ML-DFT (r2SCAN) predicts that a (001) slab of lutetium yttrium nitride Lu$_{2}$YN$_{3}$ (Immm) has a VBM depth below vacuum of 3.3 eV.
ML-DFT (r2SCAN) gives the tin iridium platinum silicide Sn$_{3}$IrPt$_{2}$Si$_{3}$ (P$\bar{6}$2m) an E$_{f}$ of -0.3 eV atom⁻¹.
ML-DFT (r2SCAN) gives ZrBi on a GaN (0001) substrate an interfacial energy γ of 0.4 J/m^2.
ML-DFT (r2SCAN) gives a dilute Zn solute in Sn (I41/amd) a heat of solution with respect to the pure elemental solute of 0.4 eV.
ML-r²SCAN+rVV10 predicts that a GeTcTe$_{2}$O$_{2}$(10$\bar{2}$) slab (P$\bar{1}$) has a surface formation energy of 0.3 J/m^2.
ML-DFT (r2SCAN) predicts that Pt$_{3}$Co$_{12}$Fe$_{11}$Zn$_{9}$Nd$_{7}$ (Amm2) has a bulk modulus of 113 GPa.
ML-DFT (r2SCAN) predicts that the zirconium nickel indium antimonide Zr$_{2}$Ni$_{2}$InSb (I$\bar{4}$2d) has an effective mass of a hole (m*$_{h}$) of 1.2 m₀.
ML-hybrid DFT (HSE06) gives a Ba$_{2}$InC$_{3}$O$_{9}$F(001) slab (P2$_{1}$/m) (from the bulk band edges) a VBM depth below vacuum of 6.9 eV.
ML-DFT (r2SCAN) gives a-Co$_{42}$Fe$_{45}$P$_{13}$ (remark: a learned potential made the glass; the modulus is about 15% above a fully relaxed glass's) a modulus of elasticity in tension of 155 GPa.
ML-HSE06+SOC gives In$_{0.1875}$Al$_{0.8125}$As$_{0.1875}$Sb$_{0.8125}$/CdMgTe (43.75% Cd) grown on Cd$_{0.4375}$Mg$_{0.5625}$Te(001) (remark: this method failed a lab check) a conduction band discontinuity ΔE$_{c}$ (positive if higher in Cd$_{0.4375}$Mg$_{0.5625}$Te) of 0.2 eV.
ML-DFT (r2SCAN) predicts that the Y-Pd-Zn compound Y$_{2}$Pd$_{4}$Zn$_{3}$ (Cmce) has a modulus of rigidity of 35 GPa.
ML-r²SCAN+rVV10 gives MgB$_{2}$ (10$\bar{1}$1) with an Os (0001) overlayer (remark: this method failed a lab check) a work of separation W$_{sep}$ of 3.9 J/m^2.
ML-DFT (PBEsol) gives the (103) surface of Fe4Co2Ni9 (I4/mmm) a surface formation energy of 2.8 J/m^2.
ML-r²SCAN on a learned potential's paths gives La vacancy diffusion in strontium lanthanum manganese oxide SrLa$_{2}$MnO$_{6}$ (C2) (ion charge: 3, path: the easiest) a migration barrier E$_{m}$ of 2.6 eV.
ML-r²SCAN+rVV10 gives cubic TaN (100) deposited on MnTiO$_{3}$ (01$\bar{1}$2) (remark: this method failed a lab check) a work of separation W$_{sep}$ of 2.0 J/m^2.
ML-r²SCAN with HSE06 band edges gives Si on Te's site in Cu2HfTe3 (C2/m) (remark: further charges may be stable) a (0/−1) thermodynamic transition level above the valence band edge of 0.1 eV.
ML-r²SCAN+rVV10 with HSE06 band edges predicts that Pm-3m BaMoO3(100) on Pnma Ca3AsN(100) (remark: this method failed a lab check) has an n-SBH of 1.1 eV.
ML-DFT (r2SCAN) predicts that the Co-Ga compound Co$_{5}$Ga$_{3}$ (Cmmm) has an E$_{f}$ of -0.1 eV atom⁻¹.
ML-DFT (r2SCAN) gives Cu$_{8}$Sc$_{2}$Mg$_{14}$CaBa$_{7}$Ge$_{8}$ (P$\bar{1}$) a modulus of rigidity of 26 GPa.
ML-DFT (r2SCAN) predicts that Sr$_{3}$LaC$_{2}$N$_{4}$F$_{5}$ (Cm) has a conduction-band effective mass of 7 m₀.
ML-r²SCAN+rVV10 with HSE06 band edges predicts that H at an interstitial site ($\mathrm{H_{i}}$) in Ag$_{10}$Ga$_{3}$In$_{2}$Al$_{5}$Te$_{20}$ (P$\bar{1}$) (growth conditions giving the lowest defect formation energy) (remark: further charges may be stable) has a formation energy for E$_{F}$ in the middle of the band gap of 1.5 eV.
ML-DFT (r2SCAN) gives WP$_{2}$ on a ZnO (000$\bar{1}$) substrate an interfacial energy γ of 1.3 J/m^2.
ML-r²SCAN+rVV10 with HSE06 band edges predicts that AlGaAs$_{2}$ (100) [zincblende (110)] contacted by V (110) (remark: this method failed a lab check) has an n-SBH of 0.6 eV.
ML-DFT (r2SCAN) gives a boracic acid(10$\bar{1}$0) slab (P3$_{2}$) a VBM depth below vacuum of 7.6 eV.